| formula | symmetry | functional | formation energy [eV/atom] |
|---|---|---|---|
| BeAlMo₁₂Se₁₂S₄ | R-3, no. 148 | ML-r2SCAN | -0.68 |
| La11Pt4In9 | Cmmm | ML-r2SCAN | -0.88 |
| CsZr₃In₃Bi₅ | P3₁12, no. 151 | ML-r2SCAN+rVV10 | -0.38 |
| AgAu₂Sn₂Si₃P₆ | I-42m, no. 121 | ML-r2SCAN | -0.14 |
| Rh₂RuSn | Fm-3m, no. 225 | ML-r2SCAN | -0.07 |
| Cu₂NiTe₂Se | Cmc2₁, no. 36 | ML-r2SCAN | -0.11 |
| SrY₃Ti₈ | R3m, no. 160 | ML-r2SCAN | 0.19 |
| ZrRuGaAl | Pmmm, no. 47 | ML-r2SCAN | -0.59 |